Surrogate-model predictions for possibly hypothetical materials (not calculations)

At the ML-r2SCAN+rVV10 level, K₂EuMgSb₂ in Pmc2₁ shows a hole effective mass of 10.0 m_0.

According to ML-r2SCAN with HSE06 band edges, ZnS(001) covered by VRh (remark: this method failed a lab check) has an n-type Schottky barrier height of 1.11 eV.

At the ML-r2SCAN with HSE06's shift level, amorphous Se₀.₆₈Sb₀.₂₅P₀.₀₇ (remark: a learned potential made the glass; this method failed a lab check) shows an estimated Tauc gap energy ET of 1.22 eV.

At the ML-r2SCAN+rVV10 level, KLiNp₂PbCl₁₁ in P1 shows a formation energy from the elements of -2.08 eV atom⁻¹.

According to ML-r2SCAN, La₈CoPdPt₂ in P2/m has a ħω_p of 2.30 eV.

At the ML-r2SCAN level, the (010) surface of FeAsO4 in Cc shows an ionisation energy of 7.96 eV.

According to ML-r2SCAN, MgV₃Fe₂Ag₃Au(116) in I-4m2 has a work function of 4.21 eV.

At the ML-r2SCAN level, Y₆Nb₃C₈(10-11) in P-31m shows a surface energy γ of 1.41 J/m2.

At the ML-r2SCAN+rVV10 level, amorphous Ti₀.₆₈Ba₀.₃₂O₁.₆₈ (remark: a learned potential made the glass) shows an elastic modulus (E) of 76 GPa.

At the ML-r2SCAN+rVV10 with HSE06 band edges level, a TiN(100)/AlInN₂(110) [wurtzite (10-10)] Schottky contact (remark: this method failed a lab check) shows an n-type Schottky barrier height of 0.25 eV.

According to ML-HSE06, CsTe₄S₂ in P1 has an estimated energy gap of 1.24 eV.

At the ML-r2SCAN level, Si(001) covered by NbN, with interfacial Zn shows an interfacial energy of 0.63 J/m2.

At the ML model of a learned potential level, amorphous Ge30Ga15S55 shows a mass density (ρ) of 3.43 g/cc.

According to ML-r2SCAN, amorphous P₀.₄₈B₀.₄₂Ni₀.₁ (remark: a learned potential made the glass; the modulus is about 15% above a fully relaxed glass's) has an elastic modulus (E) of 119 GPa.

At the ML model of the study of adsorption in HSE06 (starting from r2SCAN's structures) level, the (100) surface of Sc2TaGe2 in P4/mbm shows a CO adsorption energy (HSE06) of -2.92 eV.

At the ML model of the study of adsorption in HSE06 (starting from r2SCAN's structures) level, the (01-12) surface of Sr7Ti2Fe4AgO20 in R-3 shows an OH adsorption energy (HSE06) of 0.76 eV.

At the ML-r2SCAN+rVV10 level, amorphous Se₀.₆₈Ga₀.₁₃Te₀.₁₃Nb₀.₀₆ (remark: a learned potential made the glass) shows an elastic modulus (E) of 19.8 GPa.

At the ML-r2SCAN+rVV10 level, La₂GeBr₂(01-11) in P-3m1 shows a surface energy γ of 0.42 J/m2.

At the ML-r2SCAN level, Pd₄Cu₅Au₂(40-3) in C2/m shows a F adsorption energy (r2SCAN) of -0.18 eV.

According to ML-r2SCAN+rVV10 with HSE06 band edges, CrBr₃(0001) on top of Cu₂CdSiSe₄(110) has a ΔEv (CrBr₃ relative to Cu₂CdSiSe₄) of -1.80 eV.

According to ML-r2SCAN+U, NiSb₂O₆Te in Pnnm has a conduction-band effective mass of 1.28 m_0.

At the ML-HSE06 level, MgCdTe₂ in Cm shows a high-frequency dielectric constant ε∞ of 5.86.

According to ML-r2SCAN, the (010) surface of Na2FeGeS4 in Pmn21 has an ionisation energy of 3.85 eV.

At the ML-r2SCAN+rVV10 level, SmPtGeBr₇ in C2/m shows a hole effective mass of 1.99 m_0.